At the ML-r2SCAN meta-GGA level, BaLa$_2$Si$_3$O$_{10}$ [P$\bar{1}$, #2] (at T = 300 K) shows a 50% quantile of the κ$_L$-weighted phonon frequency distribution of 45.1 1/cm.
According to ML-r2SCAN meta-GGA, SrCrO$_4$ [I4$_1$/amd, #141] (at T = 300 K) has a 50% quantile of the κ$_L$-weighted phonon frequency distribution of 54.8 1/cm.
According to ML-r2SCAN+U, Ba$_4$Mn$_3$HfO$_{12}$ [R$\bar{3}$m, #166] (at T = 300 K) has a 50% quantile of the κ$_L$-weighted phonon frequency distribution of 60.0 1/cm.
According to ML-r2SCAN meta-GGA, LuO2 [C2/c] (at 300 K) has a 50% quantile of the κ$_L$-weighted phonon frequency distribution of 70.4 1/cm.
At the ML-r2SCAN+rVV10 level, RbTbZnTe3 [Cmcm] (at 300 K) shows a 50% quantile of the κ$_L$-weighted phonon frequency distribution of 31.8 1/cm.
According to ML-r2SCAN+U, Mg$_2$TaO$_4$ [Cm, #8] (at T = 300 K) has a 50% quantile of the κ$_L$-weighted phonon frequency distribution of 62.0 1/cm.
At the ML-r2SCAN+rVV10 level, Cd$_2$N$_3$I [C2/c, #15] (at T = 300 K) shows a 50% quantile of the κ$_L$-weighted phonon frequency distribution of 31.0 1/cm.
At the ML-r2SCAN meta-GGA level, Sr$_2$BP$_2$Br [P6$_3$/m, #176] (at T = 300 K) shows a 50% quantile of the κ$_L$-weighted phonon frequency distribution of 40.9 1/cm.